# Values estimated by a neural network for possibly hypothetical materials (not calculations)

## In0.0625Ga0.9375N/In0.3125Ga0.6875N on GaN(0001)
ML-HSE06 + SOC results
remark: this method failed a lab check
hole barrier from the first layer into the second: -0.29 eV

## Mg3BeSe4 (P-43m)
ML-HSE06+D3 results
estimated band gap: 3.73 eV